# Estimates from a network trained on simulations

[ML-r2SCAN+rVV10] melt-quenched amorphous 75.6HfO2·16.3La2O3·8.1MgO (remark: a learned potential made the glass): modulus of elasticity in tension = 120 GPa
[ML-r2SCAN+rVV10] melt-quenched amorphous 84.4TeO2·15.6La2O3 (remark: a learned potential made the glass): modulus of elasticity in tension = 44.1 GPa
[ML-r2SCAN] a-W67Al33 (remark: a learned potential made the glass; the modulus is about 15% above a fully relaxed glass's): modulus of elasticity in tension = 204 GPa
[ML-r2SCAN+rVV10] melt-quenched amorphous 74.2SiO2·23.9B2O3·1.9Al2O3 (remark: a learned potential made the glass): modulus of elasticity in tension = 45.9 GPa
[ML-r2SCAN+rVV10] melt-quenched amorphous Ge16As6Te32S46 (remark: a learned potential made the glass): modulus of elasticity in tension = 16.4 GPa
[ML-r2SCAN+rVV10] amorphous Pb88Te12 oxide (remark: a learned potential made the glass): modulus of elasticity in tension = 29.3 GPa
[ML-r2SCAN+rVV10] melt-quenched amorphous Hf0.74Zr0.26O1.195N0.537 (remark: a learned potential made the glass): modulus of elasticity in tension = 159 GPa
[ML-r2SCAN] a-Fe75Nb7B18 (remark: a learned potential made the glass; the modulus is about 15% above a fully relaxed glass's): modulus of elasticity in tension = 166 GPa
[ML-r2SCAN+rVV10] amorphous C60H40 at 2.417 g/cm³ (remark: a learned potential made the glass): modulus of elasticity in tension = 363 GPa
[ML-r2SCAN] a-Fe57Y19Ga8B16 (remark: a learned potential made the glass; the modulus is about 15% above a fully relaxed glass's): modulus of elasticity in tension = 97 GPa
[ML-r2SCAN+rVV10] melt-quenched amorphous (SnO2)0.926(Ga2O3)0.037(In2O3)0.016(ZnO)0.021 (remark: a learned potential made the glass): modulus of elasticity in tension = 128 GPa
[ML-r2SCAN+rVV10] melt-quenched amorphous Hf0.72B0.16Ba0.12O0.844N0.637 (remark: a learned potential made the glass): modulus of elasticity in tension = 118 GPa
[ML-r2SCAN+rVV10] melt-quenched amorphous Si80N20 (at.%, 2.359 g/cm3) (remark: a learned potential made the glass): modulus of elasticity in tension = 129 GPa
[ML-r2SCAN+rVV10] melt-quenched amorphous Ge9As9Sb28Se54 (remark: a learned potential made the glass): modulus of elasticity in tension = 19.1 GPa
[ML-r2SCAN] amorphous Zr45Al55 (remark: a learned potential made the glass; the modulus is about 15% above a fully relaxed glass's): modulus of elasticity in tension = 117 GPa
[ML-r2SCAN+rVV10] melt-quenched amorphous Ga16Te62Se22 (remark: a learned potential made the glass): modulus of elasticity in tension = 21.3 GPa
[ML-r2SCAN+rVV10] melt-quenched amorphous 64WO3·36MgO (remark: a learned potential made the glass): modulus of elasticity in tension = 51.1 GPa
[ML-r2SCAN] a-W71Lu13Ni4P12 (remark: a learned potential made the glass; the modulus is about 15% above a fully relaxed glass's): modulus of elasticity in tension = 176 GPa
[ML-r2SCAN+rVV10] melt-quenched amorphous Ge29As36Se35 (remark: a learned potential made the glass): modulus of elasticity in tension = 27.7 GPa
[ML-r2SCAN+rVV10] melt-quenched amorphous 50.4La2O3·26.5Al2O3·23HfO2 (remark: a learned potential made the glass): modulus of elasticity in tension = 94 GPa
[ML-r2SCAN+rVV10] amorphous Y57Hf43 oxynitride with 42% N (remark: a learned potential made the glass): modulus of elasticity in tension = 124 GPa
[ML-r2SCAN+rVV10] amorphous Pt45Si33Zr22 oxynitride with 24% N (remark: a learned potential made the glass): modulus of elasticity in tension = 100 GPa
[ML-r2SCAN] a-Ni69Hf21Zr10 (remark: a learned potential made the glass; the modulus is about 15% above a fully relaxed glass's): modulus of elasticity in tension = 113 GPa
[ML-r2SCAN+rVV10] melt-quenched amorphous Si0.63Ca0.3Sn0.07O0.204N0.997 (remark: a learned potential made the glass): modulus of elasticity in tension = 149 GPa
[ML-r2SCAN+rVV10] melt-quenched amorphous Ga9Y6Se85 (remark: a learned potential made the glass): modulus of elasticity in tension = 17.1 GPa
[ML-r2SCAN+rVV10] melt-quenched amorphous 79.5TiO2·12.7Nb2O5·7.8Ta2O5 (remark: a learned potential made the glass): modulus of elasticity in tension = 106 GPa
[ML-r2SCAN+rVV10] melt-quenched amorphous Si0.55Hf0.45O1.455N0.364 (remark: a learned potential made the glass): modulus of elasticity in tension = 116 GPa
[ML-r2SCAN+rVV10] melt-quenched amorphous Al57C6O37 (2.618 g/cm3) (remark: a learned potential made the glass): modulus of elasticity in tension = 221 GPa
[ML-r2SCAN+rVV10] melt-quenched amorphous 58Al2O3·42Nb2O5 (remark: a learned potential made the glass): modulus of elasticity in tension = 113 GPa
[ML-r2SCAN+rVV10] melt-quenched amorphous (In2O3)0.325(ZnO)0.53(SnO2)0.146 (remark: a learned potential made the glass): modulus of elasticity in tension = 106 GPa
[ML-r2SCAN+rVV10] amorphous Zr83Sc17 oxide (remark: a learned potential made the glass): modulus of elasticity in tension = 141 GPa
[ML-r2SCAN+rVV10] melt-quenched amorphous (TeO2)0.52(HfO2)0.48 (remark: a learned potential made the glass): modulus of elasticity in tension = 70 GPa